Crystal	Symmetry	Method	Separation between the lowest conduction band and the next one of the same spin [eV]
CoMo3S4(VS4)3	Ia-3d	ML-r2SCAN+U	0.01
CeTaMoN6	P-31c	ML-r2SCAN+U	0.01
SrEuPO2Br2	I4mm	ML-r2SCAN+U	0.27
Mg3Al4Mo6O24	P-1	ML-r2SCAN+U	0.02
LiFeAlH6	R3	ML-DFT-r2SCAN	0.51
CaCu(SeO4)2	C2/m	ML-r2SCAN+U	2.11
BaIr3Sn2(PO4)6	R3	ML-r2SCAN+U	0.15
Ni2RhTi3(PO4)6	P1	ML-r2SCAN+U	0.06
Ba3Mn2Ta2O12	Pn-3m	ML-r2SCAN+U	0.00
Rb2NpO2Cl4	C2/m	ML-r2SCAN+rVV10	0.05
Cr2ZrF11	Ibam	ML-DFT-r2SCAN	0.02
CuNiO2	C2/m	ML-r2SCAN+U	0.80
Sr3Y2NiCO9	Fd-3	ML-DFT-r2SCAN	0.02
Cs2Y2NpTe6	C2/m	ML-r2SCAN+rVV10	0.00
K3Cr3HfO8	R-3m	ML-r2SCAN+U	0.10
Ce4SnGe2TeO8	Pnma	ML-r2SCAN+U	0.02
PuTi3Sb2(PO4)6	R3	ML-r2SCAN+U	0.02
CuAu2F8	P2_1/c	ML-DFT-r2SCAN	0.01
Cr2BiSbS2O6	P-421c	ML-r2SCAN+U	0.07
BiMnAlO5	Pbam	ML-r2SCAN+U	0.05
Y3FeO6	Cmc21	ML-r2SCAN+U	0.00
RbCo(HCO2)3	C2/c	ML-r2SCAN+U	0.01
RbTlCuCl4	P2_1/m	ML-r2SCAN+rVV10	0.06
Mg3V5CrO12	Cmcm	ML-r2SCAN+U	0.02